These calculated values have been blurred a little, so none is exact.

With the approximate HSE06 hybrid DFT functional, the association energy (energy cost of separating the pair) for p-type limit, EF = Ev for B at the C position adjacent to a Si vacancy in 4H-silicon carbide (remark: B_C–v_Si can rearrange into a lower defect; v_Si can rearrange into a lower defect) works out to 2.56 eV.
The approximate PBE0 association energy (energy cost of separating the pair) for Mg_Al[0] + N_O[+4] ⇌ (Mg_Al-N_O)[+4] for Mg on Al's site next to N on O's site in rhombohedral LaAlO3 (R-3c) is 1.02 eV.
The association energy (energy cost of separating the pair) for La_Ca[-1] + H_i[-1] ⇌ (La_Ca-H_i)[-2] obtained with approximate PBE0 for La on Ca's site next to interstitial H in CaF2 (Fm-3m) (remark: the host may rearrange around La_Ca–H_i(-2); the host may rearrange around La_Ca(-1)) is 0.42 eV.
In this work, the association energy (energy cost of separating the pair) for Ga_Ti[-1] + H_i[+1] ⇌ (Ga_Ti-H_i)[0] for Ga at the Ti position adjacent to H at an interstitial site in rutile (titanium dioxide) (remark: sensitive to the host's soft mode) at the approximate HSE06 hybrid DFT level is 0.05 eV.
The approximate HSE06 hybrid DFT association energy (energy cost of separating the pair) for Pt_Si[-1] + Sb_Si[+1] + e⁻ ⇌ (Pt_Si-Sb_Si)[-1] for a substitutional Pt impurity adjacent to a substitutional Sb impurity in silicon-I is about 1.1 eV.
Result for Ti at the Hf position adjacent to H at an interstitial site in ferroelectric orthorhombic hafnium oxide, approximate PBE0 level, association energy (energy cost of separating the pair) for Ti_Hf[-2] + H_i[-1] ⇌ (Ti_Hf-H_i)[-3]: -0.10 eV.
The approximate HSE06 hybrid DFT data give the association energy (energy cost of separating the pair) for Fermi level at the host's own trapped hole's level for H at an interstitial site adjacent to an O interstitial in monoclinic ordered Hf0.5Zr0.5O2 (No. 7, ordered alloy) (remark: the host may rearrange around O_i(+2)) as -0.97 eV.
For Mg at the B position adjacent to Mg at the B position in c-boron nitride, approximate HSE06 hybrid DFT gives the association energy (energy cost of separating the pair) for Mg_B[0] + Mg_B[0] ⇌ (Mg_B-Mg_B)[0] as 0.18 eV.
Question: For Al on In's site next to Hf on In's site in bixbyite In2O3 (Ia-3), what is the association energy (energy cost of separating the pair) for Fermi level at the host's own trapped hole's level in approximate HSE06 hybrid DFT? Answer: about -0.49 eV.
The short answer is that the approximate r2SCAN meta-GGA association energy (energy cost of separating the pair) for S_O[+2] + Zr_Ga[+1] ⇌ (S_O-Zr_Ga)[+3] for S at the O position adjacent to Zr at the Ga position in beta-gallium oxide (No. 12) is -1.4 eV.
As for Mg on B's site next to Si on B's site in h-BN (P63/mmc), the association energy (energy cost of separating the pair) for EF = Ev + Eg/2 with approximate HSE06 hybrid DFT comes out at about 1.48 eV.
